Surrogate-model predictions for known or invented materials:

1. NaNbO₃ in C2/m, monoclinic: ML-DFT (r2SCAN) distance to the next conduction band 0.08 eV
2. Sr₅As₂O₂ in Fmmm, orthorhombic: ML-r²SCAN+rVV10 distance to the next conduction band 0.60 eV
3. ZrCu₂Au₂F₁₈ in C2/m, monoclinic: ML-DFT (r2SCAN) distance to the next conduction band 0.11 eV
4. SO₂(OH)₂ in Cmce, orthorhombic: ML-r²SCAN+rVV10 distance to the next conduction band 1.62 eV
5. Li₄Pa₄SeS₇O₄ in P2₁/c, monoclinic: ML-r²SCAN+rVV10 distance to the next conduction band 0.01 eV
6. RbLi₂NbSe₄ in Ama2, orthorhombic: ML-r²SCAN+rVV10 distance to the next conduction band 0.00 eV
7. Na₂ScInF₆ in R3, rhombohedral: ML-r²SCAN+rVV10 distance to the next conduction band 0.41 eV
8. Rb₂KAuO₂ in Pnnm, orthorhombic: ML-r²SCAN+rVV10 distance to the next conduction band 0.08 eV
9. Li₄AgBr₅ in C2/m, monoclinic: ML-r²SCAN+rVV10 distance to the next conduction band 1.52 eV
10. Rb₃AsSb₂O₆ in P3̄m1, trigonal: ML-DFT (r2SCAN) distance to the next conduction band 1.04 eV
11. CsRbZnCr₂Br₁₀ in P1̄, triclinic: ML-r²SCAN+rVV10 distance to the next conduction band 0.07 eV
12. K₂P₂O₅Br₂ in C2/c, monoclinic: ML-DFT (r2SCAN) distance to the next conduction band 0.72 eV
13. La₃TaO₇ in Cmcm, orthorhombic: ML-DFT (r2SCAN) distance to the next conduction band 0.05 eV
14. Ca₂Gd₃Ni₄Bi₃O₁₈ in R3, rhombohedral: ML-DFT (r2SCAN) distance to the next conduction band 1.68 eV
15. Cs₃Rb₃N₂O₆ in I4cm, tetragonal: ML-DFT (r2SCAN) distance to the next conduction band 0.04 eV
16. GaB₆H₁₈C₃N₂ in C2, monoclinic: ML-r²SCAN+rVV10 distance to the next conduction band 0.19 eV